Machine-learning estimates, not calculations

| Formula | Method | Remark | Result |
|---|---|---|---|
| P6/mmm SrPd5(10-10) on Pm-3m RuAl(110) | ML-estimated r2SCAN+rVV10 | - | ideal work of separation (W_sep) 3.75 J m-2 |
| cubic iridium(110) on a trigonal silicon nitride (101̄0) substrate | ML-estimated r2SCAN+rVV10 | this method failed a lab check: work of separation | ideal work of separation (W_sep) 2.9 J m-2 |
| cubic V₃Sn(100) on a cubic lanthanum hexaboride (111) substrate | ML-estimated r2SCAN+rVV10 | - | ideal work of separation (W_sep) 2.65 J m-2 |
| bcc cesium(110) on an orthorhombic Ti₃B₄(001) substrate | ML-estimated r2SCAN+rVV10 | - | ideal work of separation (W_sep) 0.37 J m-2 |
| cubic ZrRu(100) on a fcc copper(110) substrate | ML-estimated r2SCAN+rVV10 | - | ideal work of separation (W_sep) 3.53 J m-2 |
| Sb(0001) on SiC(11−20) (4H structure) | ML-estimated r2SCAN+rVV10 | this method failed its lab check | separation work 0.88 J m-2 |
| Fm-3m PtSn2(111) on R-3m RbLuS2(10-14) | ML-estimated r2SCAN+rVV10 | this method failed a lab check: work of separation | ideal work of separation (W_sep) 0.5 J m-2 |
| tetragonal Nb₂₁S₈(110) on a cubic copper(I) chloride (110) substrate | ML-estimated r2SCAN+rVV10 | this method failed a lab check: work of separation | ideal work of separation (W_sep) 2.5 J m-2 |